Machine-learning estimates, not calculations

When molybdenum phosphide (10-11) on a lutetium orthovanadate (100) substrate is calculated with surrogate r²SCAN+rVV10 (remark: this method failed a lab check: work of separation), the work of separation per unit area is 1.07 J/m2.
When dinickel silicide (101) on a germanium monosulfide (100) substrate is calculated with surrogate r²SCAN+rVV10 (remark: this method failed a lab check: work of separation), the work of separation per unit area is 1.59 J/m2.
When ZrNi3(10-10) on a Bi2GeO5(110) substrate is calculated with surrogate r²SCAN+rVV10 (remark: this method failed a lab check: work of separation), the work of separation per unit area is 2.89 J/m2.
We ran surrogate r²SCAN+rVV10 on Nb4AlC3(0001) on a HfMo2(110) substrate and found that its work of separation per unit area is 4.47 J/m2.